Neural-network predictions for materials that may not exist (not simulated directly).

Calculations on As2Se3(010)/tetragonal ZrO2(100) with ML-r²SCAN+rVV10 with HSE06 band edges yield a conduction band offset (film relative to the substrate) of -2.2 eV.
With ML-r2SCAN meta-GGA, we obtain for LuMgO2 [R-3m] a spectral width of the hyperbolic regime of 1.02 eV.
With ML-r²SCAN+rVV10, we obtain for ordered Cs0.5Rb0.5InPo2 [P1] a c-axis hole mass mh,c of 0.9 m_0.
Calculations on C7H14ClN10O6Sm [P-1] with ML-r²SCAN+rVV10 (remark: 4f levels left out) yield an estimated volume deformation potential of the band gap aV of 0.8 eV.
With ML-r²SCAN+rVV10 and r²SCAN, we obtain for ordered Mg1.5Zn1.5Hg3PbS7 [P31m] a polaron binding energy E_pol (electron) of 28 meV.
Calculations on Zn3GaN3 [C2/c] with ML-r2SCAN meta-GGA yield an energy offset between the first and second valence bands of 0.02 eV.
With ML-r2SCAN meta-GGA, we obtain for Y2Pt2Ge [C2/c] a modulus of elasticity in tension of 107 GPa.
With ML-HSE06 hybrid DFT, we obtain for Ba2SmMgN3(2 0 -1) [Cm] (from the bulk band edges) (remark: 4f levels left out) an electron affinity χ of 0.8 eV.
With ML-r²SCAN+U+rVV10 shifted to the HSE06 gap, we obtain for CsLaSnF6 [P312] an α at 589 nm (direct transitions only) of 0 per μm.
Calculations on NaVO3 [Pnna] with ML-r²SCAN+U yield a ρ of 3.0 g cm⁻³.
Calculations on Ca2RhGe2 [I4/mmm] with ML-r2SCAN meta-GGA yield a hydrostatic bulk modulus of 65 GPa.
Calculations on Ca2MnSi3As2P7 [P-1] with ML-r²SCAN+rVV10 shifted to the HSE06 gap yield an estimated absorption threshold measured from the band-gap energy of 0.29 eV.
Calculations on HfMgNbInPt2 [P1] with ML-r2SCAN meta-GGA yield an rms Fermi velocity ⟨v_F²⟩^(1/2) of 2.8 ×10⁵ m/s.
Calculations on Cr(110) on O-ended PdCoO2(0001) (delafossite structure) with ML-r²SCAN+rVV10 yield an equilibrium interface separation deq of 1.5 Å.
With ML-r2SCAN meta-GGA, we obtain for Mg2CuAu8 [Amm2] a CIELAB lightness L* of 88.
Calculations on Y6Bi5Se [C2/m] with ML-r²SCAN+rVV10 yield a minimum plasma frequency of 2.8 eV.